Values estimated by a neural network for known or invented materials.

Calculations on Co3Cu2Ga4 (space group C2, No. 5) with ML-DFT (r2SCAN) yield an interband ε2 averaged over 800–2500 nm of 35.4. Calculations on Ti4RhAg (space group P4/mmm, No. 123) with ML-DFT (r2SCAN) yield a Pugh's ratio B/G of 2.19. Calculations on Ti4Al2FeCu6Pd (space group P4mm) with ML-DFT (r2SCAN) yield an imaginary part of the interband dielectric function at 5 eV of 10.1. Calculations on Mg2Ni3Sn2 (space group R3m, No. 160) with ML-DFT (r2SCAN) yield an imaginary part of the interband dielectric function at 5 eV of 8.5.